Estimates, from a fitted model

Columns: ML-estimated heat of formation [eV atom⁻¹]; ML-estimated volume per atom [Å³]; ML-estimated Debye temperature [K]; ML-estimated temperature of fusion [K]
CsAuBr4: -0.88, 35.5, 97, 570
Ir2Se3: -0.37, 18.23, 280, 1600
AsPt5: -0.11, 15.27, 200, 1400
GaLiCl4: -1.65, 25.2, 200, 490
SbRuO4: -1.36, 11.05, 540, 1600
Pr0.41Tl3Tb0.59 [Pm-3m]: -0.38, 26.0, 140, 1200
Ru2Y: -0.26, 17.71, 260, 2000
Mg3Al2N4: -1.24, 11.08, 770, 2000
KBI4: -0.65, 39.5, 100, 520
WNa2Cl6: -1.51, 24.8, 180, 720
RbIO2Br2: -0.93, 26.6, 130, 550
NaIBr2: -0.97, 35.0, 110, 470
Ni3TeSe6: -0.30, 19.03, 260, 970
Al3KF10: -3.82, 11.93, 540, 1100
AlH: -0.03, 12.46, 530, 700
Zn2Ta: -0.15, 14.81, 360, 1600
TiBa3Te5: -1.59, 35.3, 170, 1500
CoBiClO2: -1.28, 16.48, 230, 1200
SnNa8Se6: -1.12, 25.9, 220, 1100
SmLiS2: -2.07, 21.3, 310, 1700
Sn2ZnMnBa: -0.43, 25.8, 220, 1100
Ca4Sr2PCl7O5: -2.94, 19.74, 310, 1300
Ir2Bi4S11: -0.35, 21.7, 210, 1200
Al3K5F14: -3.60, 14.74, 350, 1000
Ag0.01Na0.99NdF4: -3.97, 13.52, 360, 1200
MoBaAg2N2O8: -1.20, 14.27, 210, 810
FeAg6P3: -0.02, 16.91, 220, 970
GaRbBr4: -1.45, 35.6, 120, 580
Pt1.52Mo1.48: -0.29, 15.01, 410, 2300
GdAs2: -1.07, 22.4, 280, 1600
Li8SiTe6: -0.95, 24.8, 190, 1100
OsGa2: -0.25, 14.21, 410, 1700